All results below come from a machine-learned surrogate that estimates what the named method would give; none is a calculation or measurement. Some random noise has been added.

For the vacancy-dopant cluster TeMgV in diamond cubic silicon (#227) (remark: all defects neutral), the total cluster binding energy at the estimated HSE06 level of theory is 5.4 eV.
Within estimated HSE06, the binding energy (positive if they attract) (between neutral defects) for a complex of platinum in an interstitial position and sodium in an interstitial position in diamond cubic elemental silicon comes to 1.0 eV.
Note on the gallium-rhenium pair (Ga(Si)–Re(Ge)) in zinc blende SiGe (alloy in an ordered configuration): binding energy (positive if they attract) (between neutral defects) with estimated HSE06 is 0.15 eV.
For the total binding energy (fully separated minus clustered, neutral charge states throughout) of a complex of one vacancy and one Al and two Ge on adjoining lattice sites in diamond cubic Si (Fd-3m), estimated HSE06 yields 2.9 eV.
If estimated HSE06 is used for a complex of substitutional Br and interstitial Mn in elemental silicon-I, the resulting binding energy (positive if they attract) (between neutral defects) is 1.87 eV.
Estimated pair binding energy (isolated defects minus complex) for neutral pair from neutral constituents for a complex of a Sn-for-Ge substitution and S at an interstitial site ($\mathrm{Sn_{Ge}}$–$\mathrm{S_{i}}$) in zinc-blende Si$_{0.5}$Ge$_{0.5}$ (F$\bar{4}$3m, No. 216, ordered mixed crystal) (estimated HSE06): 0.15 eV.
Going by estimated HSE06, the complex binding energy (energy released on pairing) for neutral pair from neutral constituents for a pair made of a Re-for-Si substitution and a Sc-for-Ge substitution in zinc-blende SiGe (F-43m, No. 216, ordered alloy) should be 1.8 eV.
In the case of an extra tantalum atom between lattice sites bound to a cluster of three P substituted next to a vacancy in diamond-cubic germanium, the sequential binding energy (energy with which the preformed neutral cluster holds one further neutral interstitial) from estimated HSE06 is 3.00 eV.
The estimated HSE06 value of the incremental interstitial binding energy for the complex formed when the F_i defect joins a vacancy with two S on neighbouring lattice sites in α-germanium (remark: all defects neutral) is 1.9 eV.
